Output of a DFT surrogate for known or invented materials.

When V_Ga in GaF3 (Cmcm) is calculated with ML-HSE06 (remark: further charges may be stable), the transition level ε(0/−1) measured from the VBM is 2.84 eV.

When Al(111) (Fm-3m) with a BaPd(010) (Cmcm) overlayer is calculated with ML-r²SCAN+rVV10 (remark: this method failed a lab check), the work of interfacial separation is 1.21 J/m².

When BeInSiN3 (Cc) is calculated with ML-r2SCAN, the average LTC at 300 K excluding isotope scattering, from r2SCAN Boltzmann transport calculations is 27.9 W/mK.

We ran ML-r²SCAN+rVV10 with HSE06 band edges on the Sm2O2S(0001) (P-3m1)/PtGeSe(010) (Pca2_1) heterojunction (remark: 4f levels left out) and found that its valence band offset ΔEv (positive if lower in PtGeSe) is -0.61 eV.

When the PbZrxTi1−xO3 (x = 0.5)/BaHfxSn1−xO3 (x = 0.75) heterojunction, pseudomorphic on SrSnO3(001) is calculated with an ML model of a dielectric-dependent hybrid with spin–orbit coupling (remark: this method failed a lab check), the valence band offset ΔEv (positive if lower in BaHf0.75Sn0.25O3) is 1.37 eV.

We ran ML-r2SCAN on Sc3Ti2Nb3Ge9 (Amm2) and found that its bare plasma frequency ωpl is 2.37 eV.

When a (131) slab of Ca6Mg5Zn (Cmmm) is calculated with ML-r2SCAN, the work function Φ is 3.12 eV.

When the interface between largely disordered Ni3Hf and a-ZrO2 is calculated with ML-r2SCAN (remark: a learned potential made the glass; this method failed a lab check), the EWF is 3.82 eV.

When CaSnO3 (R-3) (temperature: 300) is calculated with ML-r²SCAN+rVV10, the average LTC at 300 K excluding isotope scattering, from r2SCAN Boltzmann transport calculations is 13.1 W/mK.

When Bi9Sb4Te18P3S6 (P2_1/m) is calculated with ML-r²SCAN+rVV10, without spin-orbit coupling, over all directions, the electron effective mass m* is 0.32 m0.

We ran ML-r²SCAN+rVV10 on K2CaSi4O10 (P-4) and found that its electron effective mass m* is 0.52 m0.

When MgB2 on ZnO(000-1) is calculated with ML-r²SCAN with HSE06 band edges (remark: this method failed a lab check), the Ec − EF at the interface is -0.09 eV.

We ran an ML model of a dielectric-dependent hybrid with spin–orbit coupling on KTaO3/PbHfO3 on Sr0.5Pb0.5Hf0.5Sn0.5O3(001) (remark: this method failed a lab check) and found that its conduction band offset ΔEc (positive if lower in KTaO3) is 0.62 eV.

We ran ML-r2SCAN on NbIr3Si2 (P4/mmm) and found that its bare plasma frequency ωpl is 5.86 eV.

When Cs3CePaBr8Cl14 (C2/m) is calculated with ML-HSE06, the estimated E_gap is 1.69 eV.

When a CoSi2/c-BN(001) stack is calculated with ML-r²SCAN with HSE06 band edges (remark: this method failed a lab check), the Ec − EF at the interface is 3.12 eV.